These calculated values have been blurred a little, so none is exact

1. α-aluminum oxide (space group R$\bar{3}$c, #167), titanium–gallium defect pair (Ti$_\text{Al}$–Ga$_\text{Al}$): approximate HSE06 (0/+1) level's depth below the conduction band minimum 3.99 eV